Calculated results with some random noise added

wurtzite gallium nitride, defect pair of nitrogen-site carbon and gallium-site scandium
functional: approximate HSE
pair binding energy (isolated defects minus complex) for C_N[0] + Sc_Ga[0] -> (C_N-Sc_Ga)[0]: 0.15 eV

ordered Hf₀.₅Zr₀.₅O₂ (space group Pc), defect pair of zirconium-site aluminum and zirconium-site yttrium, ordered arrangement of the alloy atoms
functional: approximate HSE
E_c − ε(0/2−): 4.02 eV